Learned estimates of DFT results for possibly hypothetical materials (not simulated directly):

| compound | theory | remark | ΔE_f [eV atom⁻¹] |
|---|---|---|---|
| amorphous Ge61Ga22Ta17 oxide | ML-r2SCAN+rVV10 | a learned potential made the glass | -2.0 |
| glassy Ta21Zr5.5Al4O69.5 | ML-r2SCAN+rVV10 | a learned potential made the glass | -3.2 |
| glassy magnesium-tellurium-selenium (16 at.% Mg, 81 at.% Te and 3 at.% Se) | ML-r2SCAN+rVV10 | a learned potential made the glass | -0.1 |
| amorphous Ta49Ti29Hf22 oxide | ML-r2SCAN+rVV10 | a learned potential made the glass | -3.2 |
| amorphous B36Fe35Al29 oxynitride with 17% N | ML-r2SCAN+rVV10 | a learned potential made the glass | -2.3 |
| glassy Al27.2Pb12.2Si3.2B2.7O37.2N17.5 | ML-r2SCAN+rVV10 | a learned potential made the glass | -2.2 |
| melt-quenched amorphous cobalt-hafnium-boron (39 at.% Co, 38 at.% Hf and 23 at.% B) | ML-r²SCAN | a learned potential made the glass | -0.3 |
| glassy Si13.2Ta12.6La6.5O67.7 | ML-r2SCAN+rVV10 | a learned potential made the glass | -3.2 |
| glassy antimony-tellurium-selenium (27 at.% Sb, 27 at.% Te and 46 at.% Se) | ML-r2SCAN+rVV10 | a learned potential made the glass | -0.1 |
| glassy Nb19.9Ga6.2Si5O68.9 | ML-r2SCAN+rVV10 | a learned potential made the glass | -2.7 |
| melt-quenched amorphous cobalt-yttrium-phosphorus (54 at.% Co, 35 at.% Y and 11 at.% P) | ML-r²SCAN | a learned potential made the glass | -0.3 |
| glassy calcium-silver-sulfur (59 at.% Ca, 15 at.% Ag and 26 at.% S) | ML-r2SCAN+rVV10 | a learned potential made the glass | -0.9 |
| glassy Ti13.2La11.8P8.8O66.2 | ML-r2SCAN+rVV10 | a learned potential made the glass | -3.3 |
| glassy silver-gallium-tellurium (20 at.% Ag, 6 at.% Ga and 74 at.% Te) | ML-r2SCAN+rVV10 | a learned potential made the glass | 0.0 |
| amorphous Zr63Ta37 oxide | ML-r2SCAN+rVV10 | a learned potential made the glass | -3.4 |
| glassy La40.5Mg5.5O29.7N24.3 | ML-r2SCAN+rVV10 | a learned potential made the glass | -2.5 |
| amorphous In58Ge36P6 oxide | ML-r2SCAN+rVV10 | a learned potential made the glass | -1.8 |
| glassy aluminum-tellurium (27 at.% Al and 73 at.% Te) | ML-r2SCAN+rVV10 | a learned potential made the glass | -0.2 |
| glassy aluminum-calcium-nitrogen-hydrogen (36 at.% Al, 8 at.% Ca, 35 at.% N and 21 at.% H, ρ = 2.569 g/cm³) | ML-r2SCAN+rVV10 | a learned potential made the glass | -1.3 |
| amorphous Si30Al16Te47S7 | ML-r2SCAN+rVV10 | a learned potential made the glass | -0.2 |
| glassy Ba13.9Si13.5Al9.8Sr3.7O59.2 | ML-r2SCAN+rVV10 | a learned potential made the glass | -3.2 |
| glassy zirconium-arsenic-antimony-sulfur (7 at.% Zr, 6 at.% As, 16 at.% Sb and 71 at.% S) | ML-r2SCAN+rVV10 | a learned potential made the glass | -0.2 |
| glassy Al39.7Si4.4O30.7N25.1 | ML-r2SCAN+rVV10 | a learned potential made the glass | -2.3 |
| glassy Al11.9B11.2Si10.8Hf3.3O62.8 | ML-r2SCAN+rVV10 | a learned potential made the glass | -3.0 |
| glassy Ti21.8Ta6.4Pb3.7Si1.7O66.5 | ML-r2SCAN+rVV10 | a learned potential made the glass | -3.1 |
| glassy Sn25.7Mg4.3Ga3.6In2.1O64.3 | ML-r2SCAN+rVV10 | a learned potential made the glass | -1.9 |
| glassy boron-carbon (67 at.% B and 33 at.% C, ρ = 2.465 g/cm³) | ML-r2SCAN+rVV10 | a learned potential made the glass | 0.3 |
| glassy gallium-tellurium-selenium (12 at.% Ga, 13 at.% Te and 75 at.% Se) | ML-r2SCAN+rVV10 | a learned potential made the glass | -0.1 |
| glassy germanium-arsenic-sulfur (27 at.% Ge, 31 at.% As and 42 at.% S) | ML-r2SCAN+rVV10 | a learned potential made the glass | -0.1 |
| amorphous Nb45Ba31La16P8 oxide | ML-r2SCAN+rVV10 | a learned potential made the glass | -3.2 |
| glassy tantalum-selenium-sulfur (18 at.% Ta, 71 at.% Se and 11 at.% S) | ML-r2SCAN+rVV10 | a learned potential made the glass | -0.4 |
| glassy In32.1Hf6.6O61.3 | ML-r2SCAN+rVV10 | a learned potential made the glass | -2.2 |